Estimates for ideal, clean interfaces

Ce (001)–orthorhombic perovskite-type YAlO3 (001) interface
functional: surrogate r²SCAN+rVV10
remark: this method failed a lab check: a work of adhesion's change between two substrates
interfacial work of separation: 1.94 J m-2

tetragonal WSi2 (101) on orthorhombic CrB (010)
functional: surrogate r²SCAN+rVV10
interfacial work of separation: 4.38 J m-2

cubic Ir3Ge7 (110) on hexagonal Cr2AlC (10-10)
functional: surrogate r²SCAN+rVV10
interfacial work of separation: 2.26 J m-2

CaCu5-type YCo5 (11-21) on tetragonal Ba2Nb5O9 (001)
functional: surrogate r²SCAN+rVV10
interfacial work of separation: 1.79 J m-2

Cd(0001) on Ni2Si(101) (Co2Si structure)
functional: surrogate r²SCAN+rVV10
remark: this method has passed no lab check, and failed one on pairs that react
interfacial work of separation: 2 J m-2

cubic Ge (100) on rhombohedral Ca2AsI (10-14)
functional: surrogate r²SCAN+rVV10
interfacial work of separation: 0.96 J m-2

monoclinic ZnAs2 (100) on orthorhombic Rb2Se3 (010)
functional: surrogate r²SCAN+rVV10
interfacial work of separation: 0.43 J m-2

Au (001)–Co2Si-type Ni2Si (101) interface
functional: surrogate r²SCAN+rVV10
remark: this method has passed no lab check, and failed one on pairs that react
interfacial work of separation: 2.96 J m-2